compound & functional & remark & work of separation [J/m²] \\
\hline
NbB2(10-11)/tetragonal Pt2Ge(101) & ML-r²SCAN+rVV10 & this method failed a lab check & 2.7 \\